Rough figures, taken from calculations and perturbed at random.

Modelling W migration by the vacancy mechanism in Ta (Im-3m, bcc, on Ta's site, paired with a vacancy of Ta) with approximate DFT-r2SCAN, one finds that the migration barrier (in all three dimensions) is 1.79 eV.
Estimated migration barrier (in all three dimensions) for diffusion of interstitial hydrogen in ordered zinc-blende SiGe (q=+1) (approximate DFT-r2SCAN): about 0.5 eV.
Turning to diffusion of interstitial lanthanum in rutile TiO$_{2}$ (q=+3) (remark: The r2SCAN search in the smaller supercell gave a path whose top lies 0.3 eV above this path's highest saddle in that same cell; r2SCAN's barrier changed by -0.38 eV from the smaller supercell to the larger, so it may not be converged in the cell's size; In r2SCAN a form with the displaced host atom further from the guest, or the host further rearranged, lies up to 0.7 eV below the lowest compact form), the approximate DFT-r2SCAN migration barrier (in all three dimensions) amounts to about 1.70 eV.
Within the approximate DFT-r2SCAN approximation, the migration barrier (in all three dimensions) for vacancy-mediated rhenium diffusion on the iridium sublattice in fcc Ir takes the value about 3.0 eV.
For a system consisting of diffusion of interstitial zinc in ordered zinc-blende InGaAs$_{2}$ (q=+2), the approximate DFT-HSE06 migration barrier (within the (0 0 1) plane) is about 0.8 eV.
For a system consisting of vacancy-mediated fluorine diffusion on the nitrogen sublattice in orthorhombic Si$_{2}$N$_{2}$O (q=+3) (remark: r2SCAN's barrier changed by -0.31 eV from the smaller supercell to the larger, so it may not be converged in the cell's size; The guest and the vacancy have formal charges of one sign, so they may repel, and be kept together only by the definition; At the highest saddle the closed shell isn't the lowest electronic state), the approximate DFT-HSE06 migration barrier (along [0 1 0]) is 4.7 eV.
